Output of a DFT surrogate

We ran ML-r2SCAN+D3 on a-Ge₂₀Si₂₅Se₅₅ (at.%) (remark: a learned potential made the glass) and found that its predicted E_g excluding tail states is 1.85 eV.